Crystal & Theory & Remark & Result \\
\hline
SrTiO₃/LaSc₀.₅Al₀.₅O₃ interface on Y₀.₅Bi₀.₅ScO₃(001) & an ML model of a dielectric-dependent hybrid + spin-orbit coupling & this method failed a lab check & band offset CBM(LaAl₀.₅Sc₀.₅O₃) − CBM(SrTiO₃) 2.57 eV \\
PbSnO₃/CaSnO₃ interface on LaScO₃(001) & an ML model of a dielectric-dependent hybrid + spin-orbit coupling & this method failed a lab check & band offset CBM(CaSnO₃) − CBM(PbSnO₃) 0.28 eV \\